Output of a DFT surrogate (not simulated directly)

- ScMgGe2 in P4/mmm, (104) surface plane: ML-r²SCAN surface energy 0.72 J/m²
- InAsP (P fraction 0.4375)/AlAsSb (Sb fraction 0.625) interface (substrate: AlAs0.4375Sb0.5625(110)): ML-HSE06+SOC (remark: this method failed a lab check) hole barrier from the first layer into the second -0.19 eV
- Mn3Ge in P63/mmc: ML-r²SCAN mean linear thermal expansion at 300 K 16.4 ppm/K
- B5Al6 in P-3m1: ML-r²SCAN, quasi-harmonic to first order mean linear thermal expansion at 300 K by r2SCAN 9.7 10⁻⁶/K
- Sc8Hf9NbB36 in R-3m, (0001) surface plane: ML-PBEsol work function 4.17 eV
- As9IrRh2O27 in P-1, 300 K: ML-r²SCAN isotopically pure lattice thermal conductivity 13.5 W/(m K)
- Cmcm CaTi2O4(001)/Fm-3m Cu(110) stack, lattice match 4: ML-r²SCAN+rVV10 (remark: this method failed a lab check) work of separation 1.84 J/m²
- interface between Sr5Ge3 and AlSb(110): ML-r²SCAN interface energy -0.35 J/m²
- LaOSe in Cmce, 300 K: ML-r²SCAN isotopically pure lattice thermal conductivity 3.09 W/(m K)
- Zr4TaTi2Pt2C3 in P4mm: ML-r²SCAN formation energy -0.89 eV per atom
- Pb2LaCl2F5 in P2/m: ML-r²SCAN+rVV10 mean electron effective mass 0.85 electron masses
- PbGe(PO4)2 in C2/c, (100) surface plane, from the bulk band edges: ML-r²SCAN ionization potential 6.23 eV
- interface between LaSn3 and O-terminated diamond(001): ML-r²SCAN with HSE06 band edges (remark: this method failed a lab check) electron barrier 4.02 eV
- CaScRh2Ga2 in P-3m1, (0001) surface plane: ML-r²SCAN surface energy 0.94 J/m²
- Ca14FeSn in P-3m1: ML-r²SCAN plasma frequency 2.00 eV
- Th3ZrO8 in Pm-3m, Zr–Th exchange defect, charge: 0: ML-r²SCAN energy to exchange two nearby atoms 0.58 eV
- P63/mmc Co(10-11) on Pnma YScO3(001): ML-r²SCAN+rVV10 with HSE06 band edges (remark: this method failed a lab check) electron barrier 2.86 eV
- Ba2ZrTiO6 in Fm-3m, Nb_Ti center, at the defect's most favorable μ limit: ML-r²SCAN with HSE06 band edges (remark: further charges may be stable) formation energy with Fermi level in mid gap -0.98 eV
- indium monophosphide in F-43m, Sb_P center, at the defect's most favorable μ limit: ML-r²SCAN+rVV10 with HSE06 band edges (remark: further charges may be stable) formation energy with Fermi level in mid gap 0.35 eV
- Ag2Cu(NbO3)4 in P-1, Ag–Cu exchange defect, charge: 0: ML-r²SCAN energy to exchange two nearby atoms 0.73 eV
- Ti15NiC16 in P6/mmm, (21-30) surface: ML-r²SCAN surface energy 2.55 J/m²
- YTi4N6 in C2, (110) surface: ML-r²SCAN surface energy 1.33 J/m²
- K(110) on Si-ended W5Si3(110) (W5Si3 structure): ML-r²SCAN+rVV10 (remark: this method failed a lab check) work of separation 1.15 J/m²
- LiTaO2 in P63/mmc, Vac_O center, at the defect's most favorable μ limit: ML-r²SCAN with HSE06 band edges (remark: further charges may be stable) formation energy with Fermi level in mid gap 1.40 eV